ML-r2SCAN meta-GGA predicts that a neutral Cl vacancy in U2O2Cl5 (space group Cmmm) (Cl-rich) has a formation energy E_f of 2.29 eV.
ML-r2SCAN meta-GGA gives the (011) surface of LiPdRhO4 (space group Imma) (from the bulk band edges) an ionization potential of 4.41 eV.